Machine-learning estimates, not calculations

Task: estimate the ML-HSE06 hybrid DFT result for the scandium-niobium pair (Sc(Mg)–Nb(Mg)) in rock salt magnesium oxide.
Answer: binding energy (Nb(Mg)[+2] + Sc(Mg)[+1] -> (Nb(Mg)-Sc(Mg))[+3], positive if bound) -0.76 eV

Q: What does surrogate HSE06 hybrid DFT give for the manganese-lithium pair (Mn(i)–Li(Al)) in alpha-alumina in R-3c (remark: shallow levels aren't counted)?
A: The (+3/+2) level relative to the valence band maximum is 0.83 eV.

Q: What does ML-HSE06 hybrid DFT give for Cd on Ga's site next to Ti on Ga's site in wurtzite GaN in P63mc?
A: The binding energy (Fermi energy at the conduction band edge, positive if bound) is 0.32 eV.

Task: estimate the ML-predicted HSE06 hybrid DFT result for the carbon-arsenic pair (C(N)–As(N)) in β-silicon nitride.
Answer: binding energy (As(N)[0] + C(N)[−1] -> (As(N)-C(N))[−1], positive if bound) 0.13 eV

Task: estimate the ML-HSE06 hybrid DFT result for the sulfur-niobium pair (S(C)–Nb(C)) in 4H-silicon carbide (remark: shallow levels aren't counted).
Answer: (+1/0) level relative to the valence band maximum 2.87 eV

Task: estimate the ML-predicted r2SCAN meta-GGA result for Mn migration by the vacancy mechanism in YOF in R-3m (rhombohedral, on Y's site, paired with a vacancy of Y, charge -3).
Answer: migration barrier 2.9 eV

Q: What does estimated HSE06 hybrid DFT give for the phosphorus-molybdenum pair (P(O)–Mo(In)) in bixbyite indium oxide in Ia-3?
A: The binding energy (neutral defects, positive if bound) is 1.89 eV.

Q: What does surrogate r2SCAN meta-GGA give for Se migration by the interstitial mechanism in YF3 in Pnma (orthorhombic, charge -2)?
A: The migration barrier is 1.12 eV.

Q: What does ML-HSE06 hybrid DFT give for the tantalum-magnesium pair (Ta(Mo)–Mg(Mo)) in 2H-molybdenum disulfide in P6_3/mmc (remark: shallow levels aren't counted)?
A: The (0/−1) level relative to the valence band maximum is 0.14 eV.

Task: estimate the surrogate HSE06 hybrid DFT result for vanadium migration by the interstitial mechanism in TiO2 in P42/mnm (rutile, charge +2).
Answer: migration barrier 1.59 eV

Task: estimate the ML-predicted HSE06 hybrid DFT result for the silicon-calcium pair (Si(Sr)–Ca(Ti)) in antiferrodistortive strontium titanate (remark: shallow levels aren't counted).
Answer: (0/−1) level's depth below the conduction band minimum 0.15 eV

Task: estimate the surrogate HSE06 hybrid DFT result for the indium-carbon pair (In(Hf)–C(Hf)) in monoclinic hafnium oxide in P2_1/c (remark: shallow levels aren't counted).
Answer: (−1/−3) level relative to the valence band maximum 4.39 eV